Machine-learning estimates, not calculations

| crystal | method | work of interfacial separation [J m-2] |
|---|---|---|
| hexagonal YSi₂(112̄0) with a RuB₂(100) overlayer | surrogate r²SCAN+rVV10 | 2.4 |
| Co₂MnGe(100) with a SrPd₂(100) overlayer | surrogate r²SCAN+rVV10 | 3.3 |
| Fm-3m Li2Te(111) on R-3m SmSI(0001) | surrogate r²SCAN+rVV10 | 0.3 |
| LiOH(001) with a Sr₃SiO(100) overlayer | surrogate r²SCAN+rVV10 | 0.6 |